{"formula": "GaAs/In0.125Ga0.875As0.9375P0.0625 on Ge(110)", "xc": "ML-HSE06 + SOC", "remark": "this method failed a lab check", "electron barrier from the first layer into the second [eV]": -0.09}
{"formula": "AlAs0.375P0.625/GaSb on InAs0.8125Sb0.1875(001)", "xc": "ML-HSE06 + SOC", "remark": "this method failed a lab check", "electron barrier from the first layer into the second [eV]": 0.44}